As a reference point, EuGaGeCl has an ML-estimated highest phonon frequency of 260 cm⁻¹.